Surrogate-model predictions

Q: What does estimated r2SCAN give for Se atom at an interstitial site, q = +2 in Y2O3 (bixbyite)?
A: The migration energy is 1.44 eV.

Task: estimate the ML-HSE06 result for substitutional Mo on the Ga sublattice beside Li on the Ga site in β-Ga2O3.
Answer: charge-conserving binding energy for Li_Ga(-2) + Mo_Ga(+2) → Li_Ga–Mo_Ga(0) 1.9 eV

Task: estimate the ML-HSE06 result for the nearest-neighbour configuration of N substituting for O and substitutional Ag on the Hf site in monoclinic HfO2.
Answer: binding energy of the 0 complex 2.98 eV

Task: estimate the surrogate HSE06 result for a vacancy on the hafnium site beside zinc at a silicon site in HfSiO4 in I41/amd.
Answer: binding energy for Zn_Si(0) + v_Hf(0) → Zn_Si–v_Hf(0) 1.82 eV

Task: estimate the estimated r2SCAN result for S migration by the interstitial mechanism in GaAs in F-43m (zinc-blende, charge +1).
Answer: migration barrier 1.04 eV

Task: estimate the ML-predicted HSE06 result for the Mg_Al-Se_N complex in wurtzite AlN in P63mc.
Answer: binding energy at E_F = mid-gap 0.78 eV

Task: estimate the ML-HSE06 result for the C_Ge-O_Ge pair in Ge-I (remark: shallow levels aren't counted).
Answer: 0/-1 level, VBM-referenced 0.63 eV

Task: estimate the ML-estimated HSE06 result for N occupying one B site paired with the B monovacancy at nearest-neighbour distance in h-BN in P63/mmc (remark: shallow levels aren't counted).
Answer: ε(-1/-2) − E_V 4.16 eV

Q: What does ML-estimated HSE06 give for Ba on Ga's site next to interstitial Ga in wurtzite GaN?
A: The Fermi-level-dependent binding energy at the conduction band's bottom is 1.1 eV.

Q: What does ML-estimated r2SCAN give for nitrogen migration by the interstitial mechanism in Al2O3 in C2/m (θ-phase, charge +3)?
A: The migration barrier is 1.01 eV.

Q: What does ML-predicted HSE06 give for B on Si's site next to Mg on Si's site in zircon-type ZrSiO4?
A: The binding energy (positive if they attract) (B_Si(-1) + Mg_Si(-2) → B_Si–Mg_Si(-3)) is -0.47 eV.

Task: estimate the ML-predicted HSE06 result for a vacant O site with a single N atom replacing O as its nearest neighbour in tetragonal SrTiO3 in I4/mcm (remark: shallow levels aren't counted).
Answer: +8/+7 level relative to the VBM 0.45 eV

Q: What does ML-predicted HSE06 give for the nearest-neighbour pair of interstitial Li and a single Te atom replacing O in InGaZnO4 in P2/m (an ordered alloy)?
A: The pair binding energy for a Fermi level at the conduction band's bottom is 0.3 eV.

Task: estimate the ML-predicted HSE06 result for the nearest-neighbour pair of the S-on-O substitution and Al on the La sublattice in hexagonal La2O3 in P-3m1.
Answer: binding energy associated with Al_La(0) + S_O(+8) → Al_La–S_O(+8) 1.87 eV

Q: What does estimated HSE06 give for a fluorine interstitial paired with interstitial lithium in zinc-blende GaSb in F-43m?
A: The binding energy of the pair in charge state 0 is 0.46 eV.

Q: What does estimated HSE06 give for a single Ga atom replacing Zn in the first coordination shell of one Mn atom in an interstitial position in wurtzite ZnO (remark: shallow levels aren't counted)?
A: The thermodynamic +1/0 level above the valence band is 2.51 eV.